Q: What does ML-r²SCAN+rVV10 with HSE06 band edges give for the CrSb(0001) (P6$_3$/mmc)/Lu$_2$Sn$_2$O$_7$(110) (Fd$\bar{3}$m) contact (remark: this method failed a lab check)?
A: The electron barrier is 0.96 eV.

Task: estimate the ML-r²SCAN+rVV10 with HSE06 band edges result for the Yb$_3$Si$_5$(10$\bar{1}$0) (P$\bar{6}$2m)/CuGaTe$_2$(110) (I$\bar{4}$2d) contact (remark: this method failed a lab check).
Answer: electron barrier 0.74 eV

Q: What does ML-r²SCAN+rVV10 with HSE06 band edges give for the Co$_2$Si(001) (Pnma)/Lu$_2$SiO$_5$(20$\bar{1}$) (C2/c) contact (remark: this method failed a lab check)?
A: The electron barrier is 2.54 eV.

Q: What does ML-r²SCAN+rVV10 with HSE06 band edges give for the ScB$_2$(0001) (P6/mmm)/ZrO$_2$(111) (Fm$\bar{3}$m) contact (remark: this method failed a lab check)?
A: The electron barrier is 0.63 eV.

Q: What does ML-r²SCAN+rVV10 with HSE06 band edges give for the TaN(10$\bar{1}$1) (P$\bar{6}$m2)/RbHoS$_2$(10$\bar{1}$4) (R$\bar{3}$m) contact (remark: this method failed a lab check; 4f levels left out)?
A: The electron barrier is 0.33 eV.

Q: What does ML-r²SCAN+rVV10 with HSE06 band edges give for the TiSi$_2$(111) (Fddd)/CaAgP(10$\bar{1}$0) (P$\bar{6}$2m) contact (remark: this method failed a lab check)?
A: The electron barrier is -0.02 eV.

Task: estimate the ML-r²SCAN+rVV10 with HSE06 band edges result for the Mo(110) (Im$\bar{3}$m)/As$_2$Se$_3$(010) (P2$_1$/c) contact (remark: this method failed a lab check).
Answer: electron barrier 1.28 eV

Task: estimate the ML-r²SCAN+rVV10 with HSE06 band edges result for the TaB$_2$(10$\bar{1}$1) (P6/mmm)/BAs(110) (F$\bar{4}$3m) contact (remark: this method failed a lab check).
Answer: electron barrier 1.30 eV

Q: What does ML-r²SCAN+rVV10 with HSE06 band edges give for the Ru(0001) (P6$_3$/mmc)/RbHoS$_2$(10$\bar{1}$4) (R$\bar{3}$m) contact, coincidence cell 2 (remark: this method failed a lab check; 4f levels left out)?
A: The electron barrier is 0.65 eV.

Q: What does ML-r²SCAN+rVV10 with HSE06 band edges give for I4/m Ti5Se4(110) on F-43m InP(110) (remark: this method failed a lab check)?
A: The electron barrier is 0.36 eV.

Q: What does ML-r²SCAN+rVV10 with HSE06 band edges give for the YSi$_2$(103) (I4$_1$/amd)/InGaO$_3$(10$\bar{1}$0) (P6$_3$/mmc) contact (remark: this method failed a lab check)?
A: The electron barrier is 0.03 eV.

Q: What does ML-r²SCAN+rVV10 with HSE06 band edges give for the TiTe$_2$(0001) (P$\bar{3}$m1)/ZnS(111)B (F$\bar{4}$3m) contact, coincidence cell 3 (remark: this method failed a lab check)?
A: The electron barrier is 2.84 eV.

Task: estimate the ML-r²SCAN+rVV10 with HSE06 band edges result for the Ag(110) (Fm$\bar{3}$m)/CdAs$_2$O$_6$(10$\bar{1}$0) (P$\bar{3}$1m) contact, coincidence cell 2 (remark: this method failed a lab check).
Answer: electron barrier 0.15 eV

Task: estimate the ML-r²SCAN+rVV10 with HSE06 band edges result for the TaSi$_2$(0001) (P6$_4$22)/SrZrO$_3$(100) (Pm$\bar{3}$m) contact (remark: this method failed a lab check).
Answer: electron barrier 1.52 eV

Q: What does ML-r²SCAN+rVV10 with HSE06 band edges give for the Pd$_7$Se$_4$(100) (P2$_1$2$_1$2)/CdSe(110) (F$\bar{4}$3m) contact (remark: this method failed a lab check)?
A: The electron barrier is 0.22 eV.

Q: What does ML-r²SCAN+rVV10 with HSE06 band edges give for the PtSb(10$\bar{1}$0) (P6$_3$/mmc)/CuAlS$_2$(101) (I$\bar{4}$2d) contact (remark: this method failed a lab check)?
A: The electron barrier is 1.97 eV.

Task: estimate the ML-r²SCAN+rVV10 with HSE06 band edges result for Pm-3m LuMg(110) on Amm2 BaTiO3(100) (remark: this method failed a lab check).
Answer: electron barrier 0.18 eV

Task: estimate the ML-r²SCAN+rVV10 with HSE06 band edges result for the Al(110) (Fm$\bar{3}$m)/AlWO$_4$(20$\bar{1}$) (C2/m) contact (remark: this method failed a lab check).
Answer: electron barrier 0.34 eV

Q: What does ML-r²SCAN+rVV10 with HSE06 band edges give for the Cr$_2$AlC(10$\bar{1}$0) (P6$_3$/mmc)/KAgO(101) (I4/mmm) contact (remark: this method failed a lab check)?
A: The electron barrier is 0.74 eV.

Task: estimate the ML-r²SCAN+rVV10 with HSE06 band edges result for the Mo$_3$Al$_2$C(100) (P4$_1$32)/SrO(100) (Fm$\bar{3}$m) contact (remark: this method failed a lab check).
Answer: electron barrier 1.02 eV

Q: What does ML-r²SCAN+rVV10 with HSE06 band edges give for the Bi$_2$Ir$_2$O$_7$(100) (Fd$\bar{3}$m)/OsAs$_2$(101) (Pnnm) contact (remark: this method failed a lab check)?
A: The electron barrier is 0.70 eV.

Task: estimate the ML-r²SCAN+rVV10 with HSE06 band edges result for Pm-3n Mo3Ge(100) on I4mm BaSrTi2O6(110) [perovskite (100)] (remark: this method failed a lab check).
Answer: electron barrier 0.27 eV

Task: estimate the ML-r²SCAN+rVV10 with HSE06 band edges result for Pnnm NiSb2(101) on Cmc21 SrBi2Ta2O9(100) (remark: this method failed a lab check).
Answer: electron barrier 0.63 eV

Q: What does ML-r²SCAN+rVV10 with HSE06 band edges give for the NbSi$_2$(10$\bar{1}$0) (P6$_2$22)/Ag$_2$GeS$_3$(100) (Cmc2$_1$) contact (remark: this method failed a lab check)?
A: The electron barrier is 0.56 eV.

Q: What does ML-r²SCAN+rVV10 with HSE06 band edges give for the Au(110) (Fm$\bar{3}$m)/HfS$_2$(0001) (P$\bar{3}$m1) contact (remark: this method failed a lab check)?
A: The electron barrier is 0.24 eV.

Q: What does ML-r²SCAN+rVV10 with HSE06 band edges give for the Cu$_3$Al(100) (Pmmn)/Ga$_2$AsP(100) (P$\bar{4}$m2) [zincblende (110)] contact, coincidence cell 3 (remark: this method failed a lab check)?
A: The electron barrier is 0.93 eV.

Q: What does ML-r²SCAN+rVV10 with HSE06 band edges give for P42/mnm IrO2(100) on F-43m InP(110) (remark: this method failed a lab check)?
A: The electron barrier is 0.60 eV.

Task: estimate the ML-r²SCAN+rVV10 with HSE06 band edges result for the Nb$_4$AlC$_3$(0001) (P6$_3$/mmc)/GeTe(11$\bar{2}$0) (R3m) contact (remark: this method failed a lab check).
Answer: electron barrier 0.36 eV

Task: estimate the ML-r²SCAN+rVV10 with HSE06 band edges result for the Sm(0001) (P6$_3$/mmc)/CaZn$_2$P$_2$(0001) (P$\bar{3}$m1) contact, coincidence cell 2 (remark: this method failed a lab check; 4f levels left out).
Answer: electron barrier 0.68 eV

Q: What does ML-r²SCAN+rVV10 with HSE06 band edges give for the Ta$_2$B(001) (I4/mcm)/GaSe(0001) (P$\bar{6}$m2) contact (remark: this method failed a lab check)?
A: The electron barrier is 1.12 eV.

Q: What does ML-r²SCAN+rVV10 with HSE06 band edges give for the TiN(100) (Fm$\bar{3}$m)/Ba$_3$In$_2$O$_6$(001) (I4/mmm) contact (remark: this method failed a lab check)?
A: The electron barrier is -0.49 eV.

Task: estimate the ML-r²SCAN+rVV10 with HSE06 band edges result for the VIr$_3$(110) (Pm$\bar{3}$m)/RbCaF$_3$(110) (Pm$\bar{3}$m) contact (remark: this method failed a lab check).
Answer: electron barrier 2.71 eV